Machine-learning estimates, not calculations

* K2NiF4-type Sr2TiO4(001) with a CuPd(110) overlayer: ML-r2SCAN+rVV10 (remark: this method failed a lab check: a work of adhesion's change between two substrates) work of separation 1.07 J/m²
* Pm-3m TiRe(110) on P-3m1 Pr2O3(0001): ML-r2SCAN+rVV10 (remark: this method failed a lab check: work of separation) work of separation 1.92 J/m²